Machine-learning estimates, not calculations

Compound & Functional & Remark & W_sep [J m-2] \\
\hline
Ni (001)/InTaO4 (010) stack & estimated r2SCAN+rVV10 & this method failed a lab check: a work of adhesion's change between two substrates & 1.9 \\
cubic ScPd3 (111)/hexagonal Ti (0001) & estimated r2SCAN+rVV10 & - & 4.5 \\
Fm-3m AgBr(100) on I-42d CaGeN2(001) & estimated r2SCAN+rVV10 & - & 0.9 \\
Immm LiC(101) on Fddd RuAl2(111) & estimated r2SCAN+rVV10 & - & 1.1 \\
grossite CaAl4O7 (100)/orthorhombic BaI2 (001) & estimated r2SCAN+rVV10 & - & 0.8 \\
cubic Sc3InN (111)/hexagonal GaN (0001)A & estimated r2SCAN+rVV10 & this method failed a lab check: work of separation & 4.6 \\
cubic Ir (100)/hexagonal TaB2 (10-12) & estimated r2SCAN+rVV10 & - & 5.5 \\
B2 HoMg (110)/cubic Ba3SnO (110) & estimated r2SCAN+rVV10 & - & 0.9 \\
hexagonal LaCu2 (0001)/cubic Laves phase PrPt2 (111) & estimated r2SCAN+rVV10 & - & 2.8 \\
trigonal SiTe2 (10-10)/tetragonal Bi2O2Se (112) & estimated r2SCAN+rVV10 & this method failed a lab check: work of separation & 0.4 \\
Hf (0001)/baddeleyite-structured ZrO2 (001) stack & estimated r2SCAN+rVV10 & this method failed a lab check: a work of adhesion's change between two substrates & 2.8 \\
orthorhombic YGe3 (010)/tetragonal Zr3Ge (100) & estimated r2SCAN+rVV10 & - & 3.6 \\
tetragonal CuAl2 (110)/hexagonal ScB2 (0001) & estimated r2SCAN+rVV10 & - & 4 \\
I4/m Ti5Te4(110) on Fm-3m TbAs(100) & estimated r2SCAN+rVV10 & - & 0.7 \\
bcc V (110)/orthorhombic Pt3Ge2 (001) & estimated r2SCAN+rVV10 & - & 3.8 \\
Pbcn BiVO4(010) on R-3m BaTiF6(10-10) & estimated r2SCAN+rVV10 & - & 0.4 \\
tetragonal MoSi2 (001)/tetragonal TaAs (001) & estimated r2SCAN+rVV10 & - & 4.4 \\
cubic SrSe (100)/chalcopyrite-type CuPN2 (101) & estimated r2SCAN+rVV10 & - & 1.6 \\
orthorhombic SrNbO3 (010)/monoclinic BiSe2 (100) & estimated r2SCAN+rVV10 & this method failed a lab check: work of separation & 1.9 \\
α-Ga (100)/hexagonal Sr (0001) & estimated r2SCAN+rVV10 & - & 2.1 \\
trigonal Ag2F (01-11)/hexagonal Ti2AlC (0001) & estimated r2SCAN+rVV10 & - & 4.1 \\
cubic CoSi2 (110)/tetragonal Ir3Si (001) & estimated r2SCAN+rVV10 & - & 5 \\
Ca(111) on Ni2B(112) (CuAl2 structure) & estimated r2SCAN+rVV10 & this method has passed no lab check, and failed one on pairs that react & 3.1 \\
orthorhombic Pd3S (001)/tetragonal CoSn2 (110) & estimated r2SCAN+rVV10 & - & 2.5 \\